Machine-learning estimates, not calculations

formula  theory  remark  interface separation energy [J m-2]
P63/mmc Os(10-10) on Pnma SrZnO2(001)  surrogate r²SCAN+rVV10  this method failed a lab check: work of separation  1.99